Machine-learning estimates, not calculations

Formula	Space group	Case	Functional	Remark	Result
m-zirconium oxide	-	beryllium–aluminum complex (Be_Zr–Al_Zr)	surrogate DFT-HSE06	shallow levels aren't counted	transition level ε(+2/+1) measured from the VBM 0.49 eV
wurtzite gallium(III) nitride	-	silicon–scandium complex (Si_N–Sc_Ga)	ML-predicted DFT-HSE06	shallow levels aren't counted	transition level ε(+1/0) measured from the VBM 1.15 eV
A-type lanthanum(III) oxide	-	zirconium–chlorine complex (Zr_La–Cl_O)	ML-estimated DFT-HSE06	shallow levels aren't counted	transition level ε(0/-1) measured from the VBM 5.01 eV
monoclinic hafnium dioxide	P2_1/c, No. 14	nickel–copper complex (Ni_i–Cu_i)	surrogate DFT-HSE06	shallow levels aren't counted	transition level ε(-1/-2) measured from the VBM 5.5 eV